Machine-learning estimates, not calculations

Compound	Theory	Remark	Work of separation [J/m²]
Pnma TiSi(210) on Fm-3m NbN(100)	ML-estimated r2SCAN+rVV10	-	1.9
hexagonal Sc5Si3 (0001)/rhombohedral NaErS2 (0001) interface	ML-estimated r2SCAN+rVV10	this method failed a lab check: work of separation	1.61
tetragonal TaAs (001)/B1 LiH (100) interface	ML-estimated r2SCAN+rVV10	this method failed a lab check: work of separation	0.31
Pm-3m NbRh3(100) on I4/mcm Zr2Ni(211)	ML-estimated r2SCAN+rVV10	-	5.05
Nb (110) in contact with ZrSi (111)	ML-estimated r2SCAN+rVV10	this method has passed no lab check, and failed one on pairs that react	3.81
tetragonal Sn (101)/cubic ScSb (100) interface	ML-estimated r2SCAN+rVV10	-	0.84
B2 TbZn (110)/cubic GaAs (110) interface	ML-estimated r2SCAN+rVV10	this method failed a lab check: work of separation	1.84
Pnnm In4Se3(010) on Pm-3m KTaO3(100)	ML-estimated r2SCAN+rVV10	-	0.31
P-3m1 PtSe2(0001) on P-62m CaAgAs(0001)	ML-estimated r2SCAN+rVV10	this method failed a lab check: work of separation	0.7
I4/mcm Zr2Ni(110) on R-3m RbNdSe2(10-14)	ML-estimated r2SCAN+rVV10	this method failed a lab check: work of separation	1.53
Rh (111) in contact with B-terminated YB2 (0001)	ML-estimated r2SCAN+rVV10	this method has passed no lab check, and failed one on pairs that react	5.91
hexagonal Zn (0001)/palmierite-type Ba3P2O8 (0001) interface	ML-estimated r2SCAN+rVV10	this method failed a lab check: work of separation	0.34